# Predictions of a model fitted to DFT for real and hypothetical materials (not calculations)

With ML-r²SCAN+U, we obtain for Mn3O8Sr2 in C2/m, No. 12 (remark: without LO-TO splitting) a highest phonon wavenumber at q = 0 (without LO–TO splitting) of 669 cm⁻¹.
With ML-r²SCAN+U, we obtain for TiGa2O6 in C2/m (remark: without LO-TO splitting) a highest phonon wavenumber at q = 0 (without LO–TO splitting) of 995 cm⁻¹.